# Values estimated by a neural network for real and hypothetical materials (not calculations)

Compound	Symmetry	Method	Remark	Result
orthorhombic Nb12AgBi4Ir(131)	Cmm2	ML-r2SCAN meta-GGA	-	work function 3.9 eV
1L-PbI2 in contact with Ti3C2Cl2	-	ML-r2SCAN+rVV10	-	unrelaxed work of separation 0.2 J/m²
CaAu2SiAl	I-4m2	ML-r2SCAN meta-GGA	-	predicted band gap 0.0 eV
Al0.0625Ga0.9375As0.3125P0.6875/Si0.0625Ge0.9375 on GaP(001)	-	ML-HSE06 + spin-orbit coupling	this method failed a lab check	electron barrier from the first layer into the second -0.2 eV